Estimates for ideal, clean interfaces

compound	functional	remark	work of separation [J/m²]
Pm-3m TbHg(100) on C2/m TaSb2(10-1)	surrogate r2SCAN+rVV10	-	2.48
zircon-type YVO4(110) with a hexagonal NbSe2(0001) overlayer	surrogate r2SCAN+rVV10	this method failed a lab check: work of separation	0.36
Fm-3m Pd(111) on Fm-3m Co2MnSn(111)	surrogate r2SCAN+rVV10	-	4.21
P6/mmm LaGa2(0001) on Pmmn Cu3Sn(021)	surrogate r2SCAN+rVV10	-	2.35
tetragonal BaTiO3(110) with a monoclinic HfTe3(001) overlayer	surrogate r2SCAN+rVV10	this method failed a lab check: work of separation	0.45
rhombohedral Sr2NBr(10-14) with a fcc Ag(100) overlayer	surrogate r2SCAN+rVV10	this method failed a lab check: work of separation	0.85
Fm-3m CsF(100) on Pm-3m BaSnO3(110)	surrogate r2SCAN+rVV10	-	0.45
tetragonal K2PdCl4(100) with a cubic CuBr(111)A overlayer	surrogate r2SCAN+rVV10	-	0.24
trigonal TiTe2(0001) with a cubic V3Sn(111) overlayer	surrogate r2SCAN+rVV10	-	1.69
cubic VH2(111) with a cubic SrMg(100) overlayer	surrogate r2SCAN+rVV10	-	1.29
hexagonal WS2(0001) with a cubic Xe(110) overlayer	surrogate r2SCAN+rVV10	-	0.12
I4/mmm Bi2O2Se(103) on Fm-3m Rb2Te(110)	surrogate r2SCAN+rVV10	-	0.51
P6/mmm ScB2(11-20) on I-4 ZnAl2Se4(100)	surrogate r2SCAN+rVV10	this method failed a lab check: work of separation	1.41
cubic CsF(100) with a C49 ZrSi2(001) overlayer	surrogate r2SCAN+rVV10	this method failed a lab check: work of separation	0.63
CoAl(110) on NbSi2(0001) (C40 structure)	surrogate r2SCAN+rVV10	this method has passed no lab check, and failed one on pairs that react	4.06
fcc Cu(110) with an orthorhombic V6Si5(110) overlayer	surrogate r2SCAN+rVV10	-	3.22